Machine-learning estimates, not calculations

TiN (100) on TiAl (001) / ML-estimated r2SCAN+rVV10 / separation work: 2.87 J m-2
Tl (0001) bonded to spinel-structured ZnGa2O4 (001) / ML-estimated r2SCAN+rVV10 (remark: this method failed a lab check: a work of adhesion's change between two substrates) / ideal work of separation (W_sep): 0.85 J m-2